Rough figures, taken from calculations and perturbed at random.

The predicted segregation energy normalized by the number of defects for a Σ19(331) grain boundary in Rh, second form, with O for its tight atom, using approximate r²SCAN (VASP, on a learned potential's structure, cutoff ev: 450, mesh ang: 32, semicore: True), is -1.4 eV.
Q: What is the approximate DFT-r2SCAN segregation energy normalized by the number of defects for a Σ = 7 (123) CSL boundary in iridium (second structure) with interstitial silicon in cavity 3? A: about -2.46 eV.
Note on the C-doped Cu Σ9(221) grain boundary (interstitial sites 2 and 3 + open substitutional site): segregation energy normalized by the number of defects with approximate DFT-r2SCAN is about -0.6 eV.
For a system consisting of a (10-11) grain boundary in Ru with C in hole 2 and C for its roomy atom, in a 3-fold cell, the approximate r²SCAN (VASP, on a learned potential's structure, coarse mesh) segregation energy normalized by the number of defects is 0.05 eV.
In approximate r²SCAN (Ansatz, on a learned potential's structure, grain ang: 14, mesh ang: 45, relaxed ang: 9), the segregation energy normalized by the number of defects associated with a Σ5(210) boundary in copper modeled in a 2-fold cell with an interstitial carbon impurity at site 2 is about -1.26 eV.
Property: segregation energy normalized by the number of defects; system: a Σ11(113) grain boundary in rhodium with hydrogen occupying interstitial position 1; approximate r²SCAN (VASP, on a learned potential's structure, coarse mesh) value: -0.24 eV.
The segregation energy normalized by the number of defects for a Σ13(510) grain boundary in Mo with C for its tight atom, according to approximate r²SCAN (Ansatz, on a learned potential's structure, mesh ang: 32), is -1.50 eV.
In the case of the Σ17(530) boundary in tungsten (second structure) decorated with one boron atom in cavity 1 and one carbon atom in cavity 2, the segregation energy normalized by the number of defects from approximate r²SCAN (Ansatz, relaxing) is -3.75 eV.
In the case of a Σ = 5 (210) molybdenum grain boundary with sulfur segregated to the tight substitutional site, the segregation energy normalized by the number of defects from approximate r²SCAN (VASP, on a learned potential's structure, cutoff ev: 450, mesh ang: 32, semicore: True) is about -2.59 eV.
The approximate r²SCAN (Ansatz, on a learned potential's structure, mesh ang: 32) data give the segregation energy normalized by the number of defects for the Ir Σ5(210) grain boundary with P at interstitial site 1 as -2.7 eV.
What does approximate r²SCAN (Ansatz, relaxing) give for the segregation energy normalized by the number of defects of a Σ11(113) grain boundary in Ir with P for its roomy atom? -1.64 eV.
Method: approximate DFT-r2SCAN; property: segregation energy normalized by the number of defects; structure: a Σ3(112) W GB with C inserted in cavity 1; value: about -1.9 eV.
The segregation energy normalized by the number of defects for a Σ19(116) grain boundary in W with B in hole 1 and B in hole 2, according to approximate r²SCAN (Ansatz, relaxing), is about -3.67 eV.
Turning to the Mo Σ5(310) GB with C_i (site 1) + O_i (site 2) + C_Mo (tight site), the approximate HSE06 (Ansatz, on a learned potential's structure, coarse mesh) segregation energy normalized by the number of defects amounts to about -2.06 eV.
